Estimates, from a fitted model

For each compound: ML-estimated linear thermal expansion coefficient [10⁻⁶/K]; ML-estimated formation enthalpy [eV/at.]; ML-estimated hardness [GPa]; ML-estimated compression modulus [gigapascals]
C2 S2 Zn1 = 14.0 -0.04 2.85 25.9
Ce1 O1 S2 Y1 = 11.4 -2.98 4.71 90
Cs2 F5 K1 Ni1 = 27.5 -2.76 1.44 33.7
Co1 Fe2 Te4 = 19.8 -0.20 2.21 47.0
Ta5GePd2 = 8.0 -0.34 9.5 228
H1 S2 Sb1 = 21.6 -0.20 0.98 19.4
LaCr0.57Mg0.43O3 = 10.2 -3.23 11.2 149
Ca3 Co2 I2 O17 Si3 = 13.2 -2.31 5.5 74
Ba1 S3 Sn1 = 13.8 -1.36 2.19 53
Sc6Si2Se6O7 = 10.6 -2.68 6.0 85
Al1 F9 Mg1 Na4 = 23.1 -3.45 2.87 59
B1 C1 Nb2 = 6.4 -0.75 20.9 280
Au2 Co1 (I4/mmm, no. 139) = 17.0 0.10 1.94 166
Sm₂Ti₀.₆Si₁.₄O₇ = 6.2 -3.55 9.1 146
Be2 Fe1 H6 = 19.5 -0.11 4.87 82
Cr3 N1 = 9.6 -0.36 12.4 225